Machine-learning estimates, not calculations

| Crystal | Functional | Remark | Interface separation energy [J/m²] |
|---|---|---|---|
| YPd$_3$(110) (Pm$\bar{3}$m)/ScAlN$_2$(110) (Pmc2$_1$) [wurtzite (10-10)] | estimated r2SCAN+rVV10 | this method failed a lab check: work of separation | 2.3 |
| Fm-3m Al(111) on P21 HfZrO4(10-2) [ferroelectric hafnia (210)] | estimated r2SCAN+rVV10 | this method failed a lab check: work of separation | 1.25 |
| TiB$_2$(10$\bar{1}$2) (P6/mmm)/Sr$_4$P$_2$O(001) (I4/mmm) | estimated r2SCAN+rVV10 | this method failed a lab check: work of separation | 1.59 |
| TaTe$_2$(20$\bar{1}$) (C2/m)/Ta$_2$N(10$\bar{1}$0) (P$\bar{3}$1m) | estimated r2SCAN+rVV10 | - | 1.55 |
| Hf$_2$Ge(211) (I4/mcm)/Ir(100) (Fm$\bar{3}$m) | estimated r2SCAN+rVV10 | - | 5.71 |
| Pn-3m Ag2O(100) on P-31m CdAs2O6(10-12) | estimated r2SCAN+rVV10 | - | 1.65 |
| Nb$_2$AlC(0001) (P6$_3$/mmc)/CuGaSe$_2$(101) (I$\bar{4}$2d) | estimated r2SCAN+rVV10 | this method failed a lab check: work of separation | 2.92 |
| In(001) (I4/mmm)/NdPt$_2$(110) (Fd$\bar{3}$m) | estimated r2SCAN+rVV10 | - | 2.48 |